Output of a DFT surrogate for real and hypothetical materials (not simulated directly).

ML-r2SCAN+rVV10 with HSE06 band edges gives a film of KF(100) on RbSmS2(10-14) (remark: 4f levels left out) a valence band discontinuity ΔEv (positive if higher in KF) of -4.36 eV.

ML-r2SCAN+rVV10 with HSE06 band edges predicts that a film of SrO(100) on Ga2Se3(010) has a valence band discontinuity ΔEv (positive if higher in SrO) of -1.37 eV.

ML-r2SCAN+rVV10 with HSE06 band edges gives a film of cubic HfO2(111) on Cs2PtC2(10-10) a valence band discontinuity ΔEv (positive if higher in HfO2) of -5.04 eV.

ML-r2SCAN+rVV10 with HSE06 band edges gives a film of Sr2TiO4(001) on Cu2O(110) a valence band discontinuity ΔEv (positive if higher in Sr2TiO4) of -1.73 eV.

ML-r2SCAN+rVV10 with HSE06 band edges gives F-43m InP(111)A on R-3m Sb2Te3(0001) a valence band discontinuity ΔEv (positive if higher in InP) of 0.05 eV.

ML-r2SCAN+rVV10 with HSE06 band edges gives a film of As2Te3(001) on AlP(110) a valence band discontinuity ΔEv (positive if higher in As2Te3) of 0.99 eV.

ML-r2SCAN+rVV10 with HSE06 band edges gives Fm-3m Na2Te(110) on Pa-3 RuSe2(100) a valence band discontinuity ΔEv (positive if higher in Na2Te) of -0.39 eV.

ML-r2SCAN+rVV10 with HSE06 band edges gives Imma MgB7(001) on P63mc CdSe(10-10), fit 2 a valence band discontinuity ΔEv (positive if higher in MgB7) of 0.43 eV.